Surrogate-model predictions

Within estimated hybrid DFT (HSE06), a nearest-neighbor K_i–K_Si pair in 4H-carborundum (remark: shallow levels aren't counted) is found to have a transition level below conduction band (+2/+1) of 2.86 eV.
A nearest-neighbor Nb_Al–Ga_Al pair in aluminium nitride (AlN) was studied in surrogate hybrid DFT (HSE06) (remark: shallow levels aren't counted), where its transition level below conduction band (0/-1) equals 0.35 eV.
Within surrogate hybrid DFT (HSE06), a nearest-neighbor Na_i–Ti_Ca pair in fluorite calcium difluoride (remark: shallow levels aren't counted) is found to have a transition level below conduction band (+2/+1) of 3.6 eV.
Within estimated hybrid DFT (HSE06), a nearest-neighbor Sn_Al–Na_Al pair in theta-aluminum(III) oxide (space group C2/m) (remark: shallow levels aren't counted) is found to have a transition level below conduction band (0/-1) of 5.45 eV.
Within estimated hybrid DFT (HSE06), a nearest-neighbor Si_Hf–B_Hf pair in polar orthorhombic hafnium(IV) oxide (space group Pca2_1) (remark: shallow levels aren't counted) is found to have a transition level below conduction band (-3/-5) of 0.38 eV.
Within surrogate hybrid DFT (HSE06), Mg on Hf's site next to a vacancy of Hf in HfSiO4 (space group I41/amd) (remark: shallow levels aren't counted) is found to have a transition level below conduction band (-2/-4) of 4.9 eV.
Within surrogate hybrid DFT (HSE06), Ge on Y's site next to interstitial Ni in cubic Y2O3 (space group Ia-3) (remark: shallow levels aren't counted) is found to have a transition level below conduction band (-1/-2) of 0.7 eV.
Within ML-predicted hybrid DFT (HSE06), C on O's site next to Y on Zr's site in ZrSiO4 (space group I41/amd) (remark: shallow levels aren't counted) is found to have a transition level below conduction band (0/-1) of 3.13 eV.